* monoclinic Nb2In3GaTe12 (space group C2/m): ML-r2SCAN+rVV10 plasma energy 1.3 eV
* rhombohedral Cr2Ir3Zn (space group R3m): ML-r2SCAN meta-GGA plasma energy 3.3 eV
* CY2InN (space group P4/mmm): ML-r2SCAN meta-GGA plasma energy 3.3 eV
* tetragonal SrAgMn3 (space group I4mm): ML-r2SCAN meta-GGA plasma energy 2.6 eV
* HfTiAu4Zn2 (space group P4/mmm): ML-r2SCAN meta-GGA plasma energy 4.8 eV
* orthorhombic Ba2Si2Ag4Pd5Pt7 (space group Imm2): ML-r2SCAN meta-GGA plasma energy 3.3 eV
* monoclinic ZrTaCr3Ga6Sb7 (space group C2): ML-r2SCAN meta-GGA plasma energy 1.9 eV
* trigonal Sr3La4Y2As9 (space group P-3m1): ML-r2SCAN, from the Fermi surface ⟨ħω_p⟩ 2.2 eV
* La2InBiN (space group P4/mmm): ML-r2SCAN meta-GGA plasma energy 3.9 eV
* Al4Ga4Ni5Au2 (space group Pmmm): ML-r2SCAN meta-GGA plasma energy 5.6 eV
* Zr3Ir2CuIn3 (space group P4/m): ML-r2SCAN meta-GGA plasma energy 2.9 eV
* monoclinic Co2TeS3 (space group Pm): ML-r2SCAN+rVV10 plasma energy 3.3 eV
* hexagonal YPd6P4 (space group P-6m2): ML-r2SCAN meta-GGA plasma energy 3.3 eV
* trigonal Sr3Au6Sn2B (space group P-3m1): ML-r2SCAN meta-GGA plasma energy 3.7 eV
* Fe6Pd (space group Pmmm): ML-r2SCAN meta-GGA plasma energy 5.9 eV
* monoclinic Bi2ZnRhO6 (space group P2_1/c): ML-r2SCAN meta-GGA plasma energy 1.1 eV